# Neural-network predictions for possibly hypothetical materials

Calculations on Nb8B3C4O3 (space group P6/mmm) with ML-DFT-r2SCAN yield a predicted bandgap of 0.00 eV.

Calculations on ZnNiCdTe3 (space group P21/m) with ML-r2SCAN+rVV10 yield a predicted bandgap of 0.00 eV.